Provenance: each value below was estimated by a machine-learned model emulating the named method, and none was calculated or measured. Some random noise has been added.

If you need the complex binding energy (positive = bound) for neutral defects for Ga on Si's site next to Sr on Ge's site in zinc-blende SiGe (F-43m, an ordered alloy), estimated hybrid DFT (HSE06) gives 0.9 eV.
Next is Pd on Ge's site next to Si on Ge's site in diamond-cubic Ge (Fd-3m), where estimated hybrid DFT (HSE06) puts the E_bind for neutral pair from neutral constituents (energy released on pairing) at 0.1 eV.
For a system consisting of a cluster of one N and three Zn substituted next to a vacancy in silicon (Si) (remark: all defects neutral), the estimated hybrid DFT (HSE06) overall binding energy is 7.54 eV.
Within estimated hybrid DFT (HSE06), the binding energy of the complex for neutral pair from neutral constituents (energy cost of separating the pair) for a Cd–Fe defect pair (CdSi–FeGe) in zinc-blende SiGe (modeled as an ordered alloy) comes to 0.0 eV.
The estimated hybrid DFT (HSE06) functional places the complex binding energy (neutral pair from neutral constituents, positive if bound) for a pair made of a Re-for-Si substitution and Au at an interstitial site in zincblende SiGe (alloy with ordered site occupancy) at 1.1 eV.
The estimated hybrid DFT (HSE06) functional places the complex binding energy (energy cost of separating the pair) for neutral pair from neutral constituents for the As-Nb pair (As_Si–Nb_i) in zinc-blende GeSi (ordered alloy phase) at about 0.4 eV.
With the estimated hybrid DFT (HSE06) functional, the interstitial detachment energy (cost of moving the added interstitial far from the cluster, all species neutral) for the complex formed when interstitial Hf joins the C2V complex in α-Ge works out to 6.2 eV.
